Surrogate-model predictions

estimated r²SCAN+rVV10 run on film of NiGe(101) (Pnma) on Ni₃Sn₄(201̄) (C2/m) finished: ideal work of separation (W_sep) = 2.4 J/m^2
estimated r²SCAN+rVV10 run on film of ScAl₃(110) (Pm3̄m) on ZnO(112̄0) (P6₃mc) (remark: this method failed a lab check: work of separation) finished: ideal work of separation (W_sep) = 2.1 J/m^2